Approximate values from a learned model for real and hypothetical materials (not calculations):

compound & space group & method & remark & highest phonon wavenumber at q = 0 (without LO–TO splitting) [cm-1] \\
\hline
MnAl3Fe3SiPt3 & C2/m & ML-DFT (r2SCAN) & without LO-TO splitting & 362 \\
ZnSc$_{4}$Mg$_{6}$Te$_{8}$Se$_{5}$ & Cc, monoclinic & ML-r²SCAN+rVV10 & without LO-TO splitting & 307 \\